Estimates, from a fitted model

Table. ML-estimated highest phonon frequency [cm⁻¹].
FeW<sub>2</sub>O<sub>5</sub> is 780
Ba<sub>2</sub>SrOsO<sub>6</sub> is 770
K2ZnSiO4 is 940
Ag<sub>2</sub>Pd<sub>0.8</sub>Cu<sub>0.2</sub>F<sub>5</sub> is 540
SmMnSn<sub>3</sub> is 200
Co<sub>2</sub>SI<sub>2</sub> [R-3m, No. 166] is 410
NaRbRhP<sub>2</sub> is 460
CuH2CClO3 [C2/m] is 3600
Tb<sub>3</sub>BiTeI<sub>10</sub> is 170
TbBiO<sub>3</sub> is 610
GaZr<sub>4</sub>S<sub>8</sub> is 400
HoV<sub>3</sub>O<sub>9</sub> is 990
Sr3Ca2Si2N6 is 930
Ag<sub>2</sub>CoBr<sub>4</sub> is 210
Cs2RuCl6 is 350
CsAl6HO10 is 1600
CSBr<sub>7</sub> is 940
CsNdNb1.9Ta0.1O7 is 920
Rb<sub>3</sub>VO<sub>4</sub> [Pmn2<sub>1</sub>, No. 31] is 860
CsCdCO<sub>3</sub>F is 1500
NaAlH<sub>2</sub>Se<sub>0.15</sub>C<sub>0.85</sub>O<sub>5</sub> is 3000
Cd<sub>2</sub>P<sub>2</sub>H<sub>4</sub>O<sub>9</sub> is 2800
LuHf<sub>9</sub>N<sub>13</sub> is 740
MgGa<sub>1.6</sub>P<sub>0.4</sub> is 300
CoBi3I3Br9 is 220
ScGaCaO<sub>4</sub> is 730
Ge(Mo3Se4)2 is 340
KNiAs is 300
Y<sub>5</sub>IO<sub>7</sub> is 620
Ho<sub>3</sub>As<sub>3</sub>Pt<sub>2</sub>O<sub>16</sub> is 850
Ca<sub>3</sub>CBrCl<sub>6</sub> is 840
LiS<sub>6</sub>O<sub>4</sub> is 920